Approximate values from a learned model (not simulated directly).

Crystal & Space group & Method & Remark & Result \\
\hline
monoclinic UPaLiO₆ & P2₁, monoclinic & ML-DD-r²SCANH with spin-orbit coupling & - & estimated band gap 4.24 eV \\
NdSe(100)/cubic GeTe(100) & - & ML-r²SCAN+rVV10 & this method failed a lab check & work of separation 1.01 J/m² \\